Al2 Ga4 Mn3 O3 S9 [P1] / ML-r2SCAN and HSE06 / highest polar longitudinal optical phonon frequency 699 1/cm
Mg2 Pd1 Si2 [C2/m] / ML-r2SCAN / Im ε_inter at ħω = 3 eV 18.0
xenon fluoride nitrate [P2_1/c] / ML-r2SCAN shifted to the HSE06 gap / birefringence Δn at long wavelengths 0.34
Al9 Hf1 Sc2 [P4/mmm] / ML-r2SCAN / longitudinal acoustic velocity 6.96 km/s
AgInAl [Fmmm] / ML-r2SCAN / C_abs/V of a small sphere in water (700–1350 nm) 2.18 μm²/μm³
Al8 Hf3 W1 [R3m] / ML-r2SCAN / single-crystal elastic constant C13 70 GPa
Au5 Hg1 P1 [P4/mmm] / ML-r2SCAN / figure of merit ρ0λ 12.1 ×10⁻¹⁶ Ω m²
Ag2 Cd2 F15 H4 K5 [I222] / ML-r2SCAN / Eg (r2SCAN, no SOC) 2.80 eV